Machine-learning estimates, not calculations

[ML-predicted r2SCAN+rVV10] NbRu(110) deposited on Pa(110): work of separation = 4.32 J/m²
[ML-predicted r2SCAN+rVV10] YB2(10-10) deposited on YSi(001): work of separation = 3.29 J/m²
[ML-predicted r2SCAN+rVV10] Cmcm TaB(001) on P63/mmc PdTe(10-11): work of separation = 2.85 J/m²
[ML-predicted r2SCAN+rVV10] Ni3Sn4(100) deposited on KNdS2(0001) (remark: this method failed a lab check: work of separation): work of separation = 0.51 J/m²